Estimates, from a fitted model

For each compound: ML-estimated electron work function [eV]; ML-estimated formation energy [eV/at.]; ML-estimated average atomic volume [Å³]; ML-estimated volume modulus [gigapascals]; ML-estimated thermal expansion coefficient [10⁻⁶ K⁻¹]
ZrS0.06Se1.94: 5.29 -1.51 25.0 36.0 14
Ho0.92Tm0.08: 3.17 -0.09 31.0 41.8 11
Sc3S2 (No. 155): 2.97 -1.72 19.31 94 12
CuBi2Se4: 5.16 -0.32 25.9 44.0 14
Ni5Si3: 4.90 -0.49 11.26 189 13
BiTePSe2: 5.10 -0.18 27.9 36.6 15
B6La0.12Sr0.88: 2.90 -0.46 10.60 163 5.4
V0.94Cr0.06: 4.20 -0.02 13.64 170 8